| formula | symmetry | functional | r2SCAN E_g w/o SOC [eV] |
|---|---|---|---|
| GaLaLi2Se4 | Pmn21, orthorhombic | ML-r2SCAN | 2.2 |